A fitted model's guesses (not first-principles results).

When triclinic Cr5 O12 Si2 (space group P1̄) (temperature: 300 K) is calculated with ML-r2SCAN+U, the isotopically pure lattice thermal conductivity is 14.4 W/(m K).
When rhombohedral Be1 Bi2 Cs4 (space group R3̄m) (temperature: 300) is calculated with ML-r2SCAN, the mean lattice thermal conductivity with one isotope of each element at 300 K by the Boltzmann equation in r2SCAN is 0.45 W/(m K).
We ran ML-r2SCAN+rVV10 on TlCuHfTe3 (space group P21/m) (at 300 K) and found that its isotopically pure lattice thermal conductivity is 0.70 W/(m K).
We ran ML-r2SCAN+U on triclinic In1 O3 V1 (space group P1̄) (temperature: 300 K) and found that its isotopically pure lattice thermal conductivity is 6.5 W/(m K).